Surrogate-model predictions

The W_Zr-Cl_i complex in monoclinic ZrO2 was studied in estimated HSE06 (remark: shallow levels aren't counted), where its transition level above valence band (-2/-3) equals 5.16 eV.
Within ML-estimated HSE06, carbon substituting for oxygen paired with a tin vacancy in alpha-SnO (space group P4/nmm) (remark: shallow levels aren't counted) is found to have a +3/+2 level relative to the VBM of 0.36 eV.